# Approximate values from a learned model for real and hypothetical materials

We ran ML-r²SCAN on the (001) face of Cu2Fe3Ni3 [P21, #4] and found that its surface energy σ is 2.11 J m-2.
We ran ML-HSE06 on a learned potential's paths on oxygen diffusion via vacancies in Al2CuO4 [P4/ncc, #130] (ion charge: -2, path: the easiest) and found that its migration barrier is 0.78 eV.
When Fm-3m Ar(111) on Fd-3m Ge(100) is calculated with ML-r2SCAN+rVV10 (remark: this method failed a lab check), the interfacial work of separation is 0.13 J m-2.
When a-Ti0.9Sm0.1O1.95 in contact with gallium nitride is calculated with ML-r2SCAN with hybrid band edges (remark: a learned potential made the glass; this method failed a lab check; 4f levels left out), the barrier height for electrons going from GaN to Ti0.9Sm0.1O1.95 is 0.67 eV.